Estimates for ideal, clean interfaces

## Pm-3m MgAu(110) on F-43m YPtSb(100)
ML-r2SCAN+rVV10 results
remark: this method failed a lab check: work of separation
ideal work of separation: 1.65 J/m^2

## film of orthorhombic Ti6Ge5 (110) on cubic GaP (110)
ML-r2SCAN+rVV10 results
remark: this method failed a lab check: work of separation
ideal work of separation: 2.2 J/m^2

## Fm-3m NdS(100) on R3m GeTe(11-20)
ML-r2SCAN+rVV10 results
remark: this method failed a lab check: work of separation
ideal work of separation: 0.86 J/m^2

## Pnna BiNbO4(010) on P-31m BaSb2O6(10-11)
ML-r2SCAN+rVV10 results
ideal work of separation: 0.33 J/m^2

## film of hexagonal Sr (10-11) on cubic SrHg (110)
ML-r2SCAN+rVV10 results
ideal work of separation: 0.94 J/m^2

## film of α2-Ti3Al (0001) on antifluorite Ir2P (110)
ML-r2SCAN+rVV10 results
ideal work of separation: 4.89 J/m^2

## film of cubic InP (110) on orthorhombic NiFe2O4 (100) [spinel (110)]
ML-r2SCAN+rVV10 results
ideal work of separation: 1.42 J/m^2

## film of rhombohedral Bi (0001) on hexagonal SrPd5 (0001)
ML-r2SCAN+rVV10 results
ideal work of separation: 2.25 J/m^2